formula & space group & functional & m$_{h}$ (∥ ab) [m₀] \\
\hline
Cu3TaO6 & R3 & ML-r2SCAN & 2.79 \\
NaBiFeNbO6 & R3 & ML-r2SCAN+U & 3.13 \\